- TiAlSbO₆ (P4₂nm, no. 102): ML-r2SCAN+U hole mass 1.65 m_e
- GaAs₁₋ₓSbₓ (x = 0.5625)/Al₀.₁₂₅Ga₀.₈₇₅As₀.₁₂₅Sb₀.₈₇₅ interface, coherently strained to (001)-oriented InAs: ML-HSE06 with spin–orbit coupling (remark: this method failed a lab check) electron barrier from the first layer into the second 0.35 eV